# Machine-learning estimates for possibly hypothetical materials

crystal, space group, theory, heat of formation [eV per atom]
CrAsO4F3, Cc, ML-r2SCAN meta-GGA, -1.86
Lu3V7WCO24, P1, ML-HSE06 hybrid DFT, -2.64
Ho3GaCuSe2S2, Pm, ML-r2SCAN meta-GGA, -1.69
BaMn2Hf4O11, I-43m, ML-r2SCAN meta-GGA, -3.28
BaAl2Te4, Cccm, ML-r2SCAN+rVV10, -1.06
Ba4Li2Sm2GeO10, P1, ML-r2SCAN meta-GGA, -2.90
CsLu4Ti3SbO14, P-6m2, ML-rev-vdW-DF2, -3.12
Ti2Mo3N6, P6_3/mcm, ML-r2SCAN meta-GGA, -1.02